Estimates for ideal, clean interfaces

formula & functional & remark & result \\
\hline
monoclinic ScAl$_3$N$_4$ (010) [wurtzite (11-20)]/orthorhombic Si$_2$N$_2$O (100) & ML-predicted r2SCAN+rVV10 & - & work of interfacial separation 3.48 J/m^2 \\
CrSi2-type TaGe$_2$ (0001)/hexagonal TaB$_2$ (10$\bar{1}$1) & ML-predicted r2SCAN+rVV10 & - & work of interfacial separation 3.06 J/m^2 \\
cubic LaZn (110)/tetragonal TaAs (103) & ML-predicted r2SCAN+rVV10 & - & work of interfacial separation 2.16 J/m^2 \\
tetragonal AlInAs$_2$ (001) [zincblende (100)]/tetragonal InGaAs$_2$ (001) [zincblende (100)] & ML-predicted r2SCAN+rVV10 & - & work of interfacial separation 1.13 J/m^2 \\
monoclinic Lu$_2$WO$_6$ (001)/wolframite-type InNbO$_4$ (010) & ML-predicted r2SCAN+rVV10 & - & work of interfacial separation 1.8 J/m^2 \\
orthorhombic perovskite NaMgF$_3$ (010)/cubic Cs$_2$TeBr$_6$ (100) & ML-predicted r2SCAN+rVV10 & - & work of interfacial separation 0.21 J/m^2 \\
Pa-3 CuS2(100) on Pm-3m ScAl3(100) & ML-predicted r2SCAN+rVV10 & - & work of interfacial separation 3.12 J/m^2 \\
trirutile MgSb$_2$O$_6$ (100)/tetragonal SrHBr (001) & ML-predicted r2SCAN+rVV10 & - & work of interfacial separation 0.34 J/m^2 \\
Rh(111) on TiAl-ended Ti3AlC(111) (antiperovskite structure) & ML-predicted r2SCAN+rVV10 & this method has passed no lab check, and failed one on pairs that react & work of separation (WoS) 5.83 J/m^2 \\
orthorhombic Al$_4$CO$_4$ (110)/α-B$_6$O (0001) & ML-predicted r2SCAN+rVV10 & - & work of interfacial separation 2.12 J/m^2 \\
Pnma PbCl2(001) on R-3m La2GeI2(0001) & ML-predicted r2SCAN+rVV10 & - & work of interfacial separation 0.25 J/m^2 \\
cubic Fe (110)/loellingite FeAs$_2$ (010) & ML-predicted r2SCAN+rVV10 & this method failed a lab check: work of separation & work of interfacial separation 2.71 J/m^2 \\
P4/mmm MnPd(001) on I-42d CuInSe2(101) & ML-predicted r2SCAN+rVV10 & this method failed a lab check: work of separation & work of interfacial separation 1.97 J/m^2 \\
tetragonal InGaSb$_2$ (001) [zincblende (100)]/orthorhombic In$_4$Te$_3$ (010) & ML-predicted r2SCAN+rVV10 & - & work of interfacial separation 0.54 J/m^2 \\
Pb (001)/Ti-ended Ti$_2$GaC (0001) interface & ML-predicted r2SCAN+rVV10 & this method has passed no lab check, and failed one on pairs that react & work of separation (WoS) 2.59 J/m^2 \\
rhombohedral CaCN$_2$ (11$\bar{2}$0)/orthorhombic RuSb$_2$ (010) & ML-predicted r2SCAN+rVV10 & - & work of interfacial separation 0.45 J/m^2 \\
cubic Ge (110)/cubic Si (111) & ML-predicted r2SCAN+rVV10 & - & work of interfacial separation 2.33 J/m^2 \\
R-3m CsICl2(10-11) on Fm-3m ZrO2(110) & ML-predicted r2SCAN+rVV10 & - & work of interfacial separation 0.92 J/m^2 \\
cubic Laves phase YRh$_2$ (111)/trigonal Ni$_2$In$_3$ (10$\bar{1}$0) & ML-predicted r2SCAN+rVV10 & - & work of interfacial separation 3.29 J/m^2 \\
ζ-Fe2N-type W$_2$C (101)/simple cubic Po (100) & ML-predicted r2SCAN+rVV10 & - & work of interfacial separation 2.53 J/m^2 \\
Fm-3m GdSb(100) on Pm-3m TlCl(100) & ML-predicted r2SCAN+rVV10 & this method failed a lab check: work of separation & work of interfacial separation 0.62 J/m^2 \\
Pu2C3-type Y$_2$C$_3$ (100)/orthorhombic Sr$_3$As$_4$ (110) & ML-predicted r2SCAN+rVV10 & this method failed a lab check: work of separation & work of interfacial separation 1.34 J/m^2 \\
CsCl-type ErMg (100)/hexagonal Pt$_2$Si$_3$ (10$\bar{1}$0) & ML-predicted r2SCAN+rVV10 & - & work of interfacial separation 3.25 J/m^2 \\
Pm-3m KHgF3(100) on Fd-3m Gd2Ti2O7(100) & ML-predicted r2SCAN+rVV10 & - & work of interfacial separation 1.53 J/m^2 \\